Estimated by a model fitted to DFT

Calculations on Cd(10$\bar{1}$0)/Ta$_3$S$_2$(010) with ML-estimated r2SCAN+rVV10 yield a work of separation of 0.51 J/m².
Calculations on ZrTe(10$\bar{1}$0)/Ba$_2$ZnSb$_2$(011) with ML-estimated r2SCAN+rVV10 (remark: this method failed a lab check: work of separation) yield a work of separation of 0.64 J/m².
Calculations on ZrTe$_5$(010)/Fe(110) with ML-estimated r2SCAN+rVV10 yield a work of separation of 1.45 J/m².
Calculations on the Re(0001)–La$_2$O$_3$(0001) interface with ML-estimated r2SCAN+rVV10 (remark: this method failed a lab check: a work of adhesion's change between two substrates) yield a work of separation of 1.41 J/m².
With ML-estimated r2SCAN+rVV10, we obtain for Fm-3m NaBr(110) on Fddd Sc2Te3(001) a work of separation of 0.76 J/m².
Calculations on Cu$_2$GeS$_3$(010)/AlSb(110) with ML-estimated r2SCAN+rVV10 yield a work of separation of 0.76 J/m².
With ML-estimated r2SCAN+rVV10, we obtain for Ca(111) on B-ended YB2(0001) (aluminium diboride structure) (remark: this method has passed no lab check, and failed one on pairs that react) a work of separation of 3.76 J/m².
Calculations on Cmcm ZrSi(111) on Fm-3m ThGe(100) with ML-estimated r2SCAN+rVV10 yield a work of separation of 2.06 J/m².
With ML-estimated r2SCAN+rVV10, we obtain for FeNi$_3$(110)/NbTe$_4$(100) a work of separation of 2 J/m².
With ML-estimated r2SCAN+rVV10, we obtain for Cu$_3$Al(021)/Ac(111) a work of separation of 2.47 J/m².
With ML-estimated r2SCAN+rVV10, we obtain for Ge(100)/hexagonal CdS(10$\bar{1}$0) a work of separation of 0.9 J/m².
Calculations on YCo$_5$(10$\bar{1}$0)/Ca$_2$SiO$_4$(010) with ML-estimated r2SCAN+rVV10 (remark: this method failed a lab check: work of separation) yield a work of separation of 1.24 J/m².
With ML-estimated r2SCAN+rVV10, we obtain for Pb(100)/tetragonal HfO$_2$(100) (remark: this method failed a lab check: work of separation) a work of separation of 0.63 J/m².
With ML-estimated r2SCAN+rVV10, we obtain for TiN(100)/LaPb$_3$(111) a work of separation of 0.96 J/m².
Calculations on hexagonal MoS$_2$(0001)/BiGaO$_3$(010) with ML-estimated r2SCAN+rVV10 yield a work of separation of 0.25 J/m².
With ML-estimated r2SCAN+rVV10, we obtain for Ba$_2$CaWO$_6$(112)/CuInSe$_2$(110) a work of separation of 0.77 J/m².